Provenance: each value below was estimated by a machine-learned model emulating the named method, and none was calculated or measured. Some random noise has been added.

If you need the dopant segregation energy for a substitutional arsenic atom sitting between the SrSi (relaxed from COD 1538529) film and the Si(110) surface (remark: an idealized interface), ML-estimated r2SCAN meta-GGA gives -1.9 eV.
Applied to an interstitial niobium atom at an interface site in the a-La₀.₉Ga₀.₁O₁.₅/SiGe(100) stack (remark: an idealized interface; a learned potential made the glass), ML-estimated r2SCAN meta-GGA gives the energy of segregation (dopant at the optimal interface site minus dopant in the semiconductor) as -2.3 eV.
ML-estimated r2SCAN meta-GGA bulk-to-interface transfer energy (dopant energy at the best interface site minus that in the semiconductor) for the Al_Ge substitutional defect at the HfSi (FeB type)/Ge(110) interface (remark: an idealized interface): about -0.5 eV.
The short answer is that the ML-estimated r2SCAN meta-GGA segregation energy per dopant atom for the Ir/Si(100) interface with a single carbon interstitial (remark: an idealized interface) is -2.19 eV.
If you need the interface segregation energy (referenced to the dopant inside the semiconductor, negative if the best interface site attracts it) for an interstitial tungsten atom sitting between the Hf₅Ge₃ film and the SiGe(100) surface (remark: an idealized interface), ML-estimated r2SCAN meta-GGA gives -3.1 eV.
The ML-estimated r2SCAN meta-GGA value of the interfacial dopant segregation energy for a single gold interstitial placed at the Os (hcp)-on-Ge(110) interface (remark: an idealized interface) is -1.9 eV.
We consider phosphorus occupying one Si site at the interface of YRh on Si(111) (remark: an idealized interface), for which the ML-estimated r2SCAN meta-GGA segregation energy (dopant energy at the best interface site minus that inside the semiconductor) is about -0.9 eV.
Modelling an interstitial carbon atom at an interface site in the CoSi/Ge(111) stack (remark: an idealized interface) with ML-estimated r2SCAN meta-GGA, one finds that the segregation energy (dopant energy at the best interface site minus that inside the semiconductor) is -1.60 eV.
Modelling the Yb/Si(110) heterointerface hosting the Al_i defect (remark: an idealized interface) with ML-estimated r2SCAN meta-GGA, one finds that the best-site segregation energy is -3.0 eV.
For the best-site segregation energy (interface minus semiconductor interior) of aluminum on a host lattice site sitting between the a-Hf₂La₂O₇ film and the Si(100) surface (remark: an idealized interface; a learned potential made the glass), ML-estimated r2SCAN meta-GGA yields -1.5 eV.
Within ML-estimated r2SCAN meta-GGA, the dopant segregation energy for the gold interstitial at the interface of SiGe(100) with an overlayer of CaSi (remark: an idealized interface) comes to -2.4 eV.
ML-estimated r2SCAN meta-GGA predicts the segregation energy for boron at an interstitial site in the interfacial region of Tm (hcp)/SiGe(110) (remark: an idealized interface) to be about -3.0 eV.
The predicted bulk-to-interface transfer energy (dopant energy at the best interface site minus that in the semiconductor) for an interstitial hydrogen atom at the plane of contact between TiSi (FeB type) and Ge(110) (remark: an idealized interface), using ML-estimated r2SCAN meta-GGA, is -1.78 eV.
